# Properties predicted by machine learning for materials that may not exist (not simulated directly)

Task: estimate the ML-r2SCAN, quasi-harmonic to first order result for BaGd2O4 (barium gadolinium oxide) (Pnma).
Answer: mean linear thermal expansion coefficient at 300 K from r2SCAN 10.3 ppm/°C

Q: What does ML-r2SCAN+rVV10 give for 1L MoS2 supported on Rh(110)?
A: The unrelaxed work of separation W_sep is 1.90 J/m².